{"compound": "Ga₂PTe", "space_group": "P3̄m1", "method": "ML-r2SCAN", "mean electron mass [m_e]": 0.37}
{"compound": "KAg2F4", "space_group": "C2/c", "method": "ML-r2SCAN", "energy of formation [eV/atom]": -1.74}
{"compound": "(013) MgAuAs surface", "space_group": "Pnma", "method": "ML-r2SCAN", "surface energy [J/m2]": 0.50}
{"compound": "Rb5V3O10", "space_group": "P41212", "system": "at 300 K", "method": "ML-r2SCAN+U", "isotopically pure lattice thermal conductivity [W/(m K)]": 0.54}
{"compound": "(100) Pt₈Ge surface", "space_group": "I4/mmm", "method": "ML-r2SCAN+rVV10", "work function [eV]": 5.35}
{"compound": "ordered In₀.₅Ga₀.₅P", "space_group": "P4̄m2", "system": "N_{P} center", "method": "ML-HSE06", "remark": "further charges may be stable", "transition level above valence band (0/-1) [eV]": 1.86}
{"compound": "Mn(TiO)₂(PO₄)₂", "space_group": "P2₁/c", "method": "ML-HSE06", "estimated band gap [eV]": 3.43}
{"compound": "Cr3Fe2CoCu3Pt6", "space_group": "C2/c", "method": "ML-r2SCAN", "plasma frequency [eV]": 2.86}
{"compound": "ordered TaRuSb₀.₅As₀.₅", "space_group": "P1̄", "method": "ML-r2SCAN", "bulk modulus [GPa]": 196}
{"compound": "amorphous Si₀.₅₅Y₀.₂₁Mg₀.₁₄Ti₀.₁Ox", "method": "ML-r2SCAN", "remark": "a learned potential made the glass", "formation energy [eV/atom]": -3.14}
{"compound": "KGaSe₂", "space_group": "C2/c", "method": "ML-r2SCAN+rVV10", "energy of formation [eV/atom]": -1.12}
{"compound": "(202̄5) Lu₂SiGa₃ surface", "space_group": "R3̄m", "method": "ML-r2SCAN", "surface energy [J/m2]": 1.23}
{"compound": "(105) NiCu₂Zn₃ surface", "space_group": "P4/mmm", "method": "ML-r2SCAN", "work function [eV]": 4.76}
{"compound": "AgBSe₂", "space_group": "Pna2₁", "method": "ML-HSE06", "static permittivity": 9.1}
{"compound": "SiC", "space_group": "F-43m", "system": "interstitial Co", "method": "an ML model of the study of a defect (r2SCAN, against HSE06's band edges)", "remark": "further charges may be stable", "defect's formation energy in mid-gap, under the growth that favours it [eV]": 4.81}
{"compound": "K₃ClBr₂", "space_group": "P3̄m1", "method": "ML-r2SCAN+rVV10", "estimated band gap [eV]": 5.17}
{"compound": "NaMnO", "space_group": "I4/mmm", "method": "ML-r2SCAN", "static permittivity": 9.8}
{"compound": "In₀.₅₆₂₅Al₀.₁₈₇₅Ga₀.₂₅As/In₀.₄₃₇₅Al₀.₁₈₇₅Ga₀.₃₇₅As₀.₃₇₅P₀.₆₂₅ heterojunction, pseudomorphic on InP(001)", "method": "ML-HSE06 + SOC", "remark": "this method failed a lab check", "electron barrier from the first layer into the second [eV]": 0.34}
{"compound": "NaEu₇Tl₃Cd₂₁", "space_group": "Pm3̄m", "method": "ML-PBEsol", "phonon-limited resistivity at 300 K [μΩ cm]": 52}
{"compound": "ZrCoGaZn", "space_group": "Pmmm", "method": "ML-r2SCAN", "plasma frequency [eV]": 2.96}
{"compound": "Ti₃Fe₄Ge₂Si₂", "space_group": "Immm", "method": "ML-r2SCAN", "plasma frequency [eV]": 1.94}
{"compound": "YSeBr", "space_group": "Pmmn", "method": "ML-optB86b-vdW", "energy of formation [eV/atom]": -1.97}
{"compound": "KLiAg₂SO", "space_group": "P4/nmm", "method": "ML-r2SCAN and r2SCAN+rVV10", "static permittivity": 12.1}
{"compound": "Ta₈Mn₃Nb₄Fe₃", "space_group": "P4/mmm", "system": "neutral v_{Fe} center, iron chemical potential at its upper limit", "method": "ML-r2SCAN", "defect formation energy [eV]": 1.92}